Estimated by a model fitted to DFT

Q: What does ML-HSE give for substitutional strontium on the cadmium site neighboring a nickel interstitial defect in CdTe?
A: The complex binding energy ((Sr_Cd-Ni_i)^+2 from Sr_Cd^0 + Ni_i^+2, > 0 is attractive) is 0.11 eV.

Task: estimate the ML-predicted HSE result for Re on Ga's site next to interstitial Be in wurtzite GaN in P63mc.
Answer: complex binding energy ((Re_Ga-Be_i)^+2 from Re_Ga^0 + Be_i^+2, > 0 is attractive) 0.52 eV

Task: estimate the estimated HSE result for substitutional lithium on the magnesium site neighboring substitutional zirconium on the magnesium site in MgO.
Answer: complex binding energy (neutral pair from neutral constituents, > 0 is attractive) 5.78 eV

Q: What does surrogate HSE give for substitutional silver on the zinc site neighboring substitutional magnesium on the zinc site in InGaZnO4 in P2/m (ordered mixed crystal)?
A: The complex binding energy (n-type limit, EF = Ec, > 0 is attractive) is 0.05 eV.